Estimates, from a fitted model

For each compound: ML-estimated lattice constant a [Angstrom]; ML-estimated Debye temperature Θ_D [K]; ML-estimated heat of formation [eV per atom]
La3AlBr3 (space group Pm-3m), 6.6, 212, -1.52
Fe<sub>0.6944</sub>Ni<sub>0.1736</sub>Si<sub>2</sub> (space group P4/mmm, tetragonal), 4.08, 660, -0.29
NiMg (space group P6<sub>3</sub>/mmc, hexagonal), 3.30, 388, -0.15
PdRuMnBi (space group Fm-3m), 6.4, 190, -0.17
Mn<sub>2</sub>Ta<sub>2</sub>O<sub>6</sub>I (space group Fd-3m, cubic), 8.1, 310, -2.47
Mn<sub>2</sub>Sb<sub>15</sub>O<sub>32</sub> (space group R-3, rhombohedral), 8.5, 380, -1.61
V<sub>2</sub>BaLi<sub>2</sub>FeO<sub>8</sub> (space group P-3m1, trigonal), 5.38, 433, -2.52
Ag<sub>2</sub>PdCu<sub>3</sub>F<sub>12</sub> (space group R-3m, rhombohedral), 6.9, 265, -1.60
GdRu<sub>0.5</sub>PtRh<sub>1.5</sub> (space group Fm-3m, cubic), 6.20, 252, -0.67
CeB2Ru2Ge (space group I4/mmm), 4.36, 386, -0.65
FeAs<sub>0.2</sub>Sb<sub>0.8</sub> (space group P6<sub>3</sub>/mmc, hexagonal), 4.89, 335, -0.10
Sm<sub>4</sub>PdO (space group F-43m, cubic), 10.9, 209, -1.35
Mn<sub>0.08</sub>Fe<sub>0.92</sub>Cl<sub>3</sub> (space group P4/nmm, tetragonal), 6.8, 201, -1.05
Ti<sub>2</sub>Ni<sub>2</sub>InBi (space group I-42d, tetragonal), 6.5, 339, -0.43
HfInPt (space group P-62m), 7.6, 244, -0.88
DyMgAgP2 (space group P-3m1), 4.24, 315, -0.95